Surrogate-model predictions for real and hypothetical materials.

[ML-r2SCAN+rVV10] glassy 80.2BaO·19.8La₂O₃ (remark: a learned potential made the glass): density = 5.62 g/cm^3